formula & functional & remark & density [g/cm^3] \\
\hline
Fe₆₇P₂₀B₇Hf₆ glass & ML-DFT (r2SCAN) & a learned potential made the glass & 7.68 \\